Estimated by a model fitted to DFT

formula & functional & remark & work per unit area to separate the interface into two free surfaces [J/m^2] \\
\hline
Zr$_5$Al$_3$C(10$\bar{1}$0)/Co$_2$AlSi$_2$(11$\bar{2}$0) junction & estimated r2SCAN+rVV10 & - & 3.5 \\
TiSi$_2$(010) [Fddd]/KErTe$_2$(10$\bar{1}$4) junction & estimated r2SCAN+rVV10 & this method failed a lab check: work of separation & 0.9 \\
ZrW$_2$(111)/CdTe(110) junction & estimated r2SCAN+rVV10 & this method failed a lab check: work of separation & 2.1 \\
NbSi$_2$(10$\bar{1}$1)/YB$_{12}$(100) junction & estimated r2SCAN+rVV10 & - & 3.3 \\